Properties predicted by machine learning for real and hypothetical materials (not calculations)

Q: What does ML-r2SCAN shifted to the HSE06 gap give for La$_3$SiO$_2$N$_3$ (R3m)?
A: The index of refraction n for 589 nm light is 2.5.

Q: What does ML-r2SCAN shifted to the HSE06 gap give for RaTa$_2$Bi$_6$O$_{15}$ (P2$_1$/c)?
A: The index of refraction n for 589 nm light is 2.4.

Q: What does ML-r2SCAN+rVV10 shifted to the HSE06 gap give for Hf(TeO$_3$)$_2$ (Pa$\bar{3}$)?
A: The index of refraction n for 589 nm light is 2.0.

Q: What does ML-r2SCAN+rVV10 shifted to the HSE06 gap give for C$_{32}$H$_{30}$N$_2$Sb$_8$ (P1)?
A: The index of refraction n for 589 nm light is 2.4.

Task: estimate the ML-r2SCAN+rVV10 shifted to the HSE06 gap result for Y$_2$GeTe$_4$ (R$\bar{3}$m).
Answer: index of refraction n for 589 nm light 4.5

Q: What does ML-r2SCAN+U shifted to the HSE06 gap give for Sr$_9$Fe$_2$NiSb$_2$PdO$_{20}$ (Imma)?
A: The index of refraction n for 589 nm light is 2.1.

Q: What does ML-r2SCAN shifted to the HSE06 gap give for Na4Cd2Ge2TeSeS6 (C2/m)?
A: The index of refraction n for 589 nm light is 2.4.

Task: estimate the ML-r2SCAN shifted to the HSE06 gap result for KGeTaO$_5$ (P2$_1$/c).
Answer: index of refraction n for 589 nm light 1.9